Surrogate-model predictions for real and hypothetical materials (not simulated directly):

We ran ML-r²SCAN+rVV10 on PdAl2Sb3 (Fmmm) and found that its atomisation energy per atom including spin-orbit effects is 3.5 eV/atom.
We ran ML-r2SCAN on Y4GeSb2Te (P2/m) and found that its atomisation energy per atom including spin-orbit effects is 4.8 eV/atom.
We ran ML-r2SCAN on CaVIr6 (P-6m2) and found that its atomisation energy per atom including spin-orbit effects is 6.0 eV/atom.
When Ga2CuIr4Be (P4/mmm) is calculated with ML-r2SCAN, the atomisation energy per atom including spin-orbit effects is 5.2 eV/atom.
We ran ML-r2SCAN on Ni4Al3W (I4/mmm) and found that its atomisation energy per atom including spin-orbit effects is 4.9 eV/atom.
We ran ML-r²SCAN+rVV10 on BaAcO2Cl (P21/m) and found that its atomisation energy per atom including spin-orbit effects is 5.9 eV/atom.
When Pt3AgLa3 (C2/m) is calculated with ML-r2SCAN, the atomisation energy per atom including spin-orbit effects is 5.3 eV/atom.
When CaCu5Si2Sn5 (Amm2) is calculated with ML-r2SCAN, the atomisation energy per atom including spin-orbit effects is 3.6 eV/atom.
We ran ML-r2SCAN on ScNb4Pt3 (P4/mmm) and found that its atomisation energy per atom including spin-orbit effects is 6.2 eV/atom.
We ran ML-r2SCAN on Ag2NiMg3 (P422) and found that its atomisation energy per atom including spin-orbit effects is 2.7 eV/atom.
We ran ML-r2SCAN on Au2Pd4NbCa (I4/mmm) and found that its atomisation energy per atom including spin-orbit effects is 4.5 eV/atom.
We ran ML-r2SCAN on Cu4AlScBa2 (Cmmm) and found that its atomisation energy per atom including spin-orbit effects is 3.5 eV/atom.
We ran ML-r2SCAN on Sn2NiAuSr3 (Imm2) and found that its atomisation energy per atom including spin-orbit effects is 3.4 eV/atom.
When Sc6Si2BiTe3 (C2/m) is calculated with ML-r2SCAN, the atomisation energy per atom including spin-orbit effects is 4.6 eV/atom.
When W4AlNa5O16 (I4_1/a) is calculated with ML-r2SCAN, the atomisation energy per atom including spin-orbit effects is 5.8 eV/atom.
We ran ML-r2SCAN on HfPd9Ga2 (P4/mmm) and found that its atomisation energy per atom including spin-orbit effects is 4.7 eV/atom.
We ran ML-r²SCAN+rVV10 on MoWHfO8 (P3m1) and found that its atomisation energy per atom including spin-orbit effects is 6.5 eV/atom.
We ran ML-r²SCAN+rVV10 on Tm2ScZrAs4 (P2/m) and found that its atomisation energy per atom including spin-orbit effects is 5.5 eV/atom.
When Zn6GaAl (P4/mmm) is calculated with ML-r2SCAN, the atomisation energy per atom including spin-orbit effects is 1.9 eV/atom.
We ran ML-r2SCAN on BiAgPd3 (Cm) and found that its atomisation energy per atom including spin-orbit effects is 3.5 eV/atom.
We ran ML-r2SCAN on BiNaSiO5 (P-1) and found that its atomisation energy per atom including spin-orbit effects is 4.6 eV/atom.
We ran ML-r²SCAN+rVV10 on Zr2Y14Cs3Te17 (Cmmm) and found that its atomisation energy per atom including spin-orbit effects is 4.6 eV/atom.
When Pd2ZrLaAs2 (P-3m1) is calculated with ML-r2SCAN, the atomisation energy per atom including spin-orbit effects is 5.1 eV/atom.
We ran ML-r²SCAN+rVV10 on Ba5Nb3O12F (P63/m) and found that its atomisation energy per atom including spin-orbit effects is 6.4 eV/atom.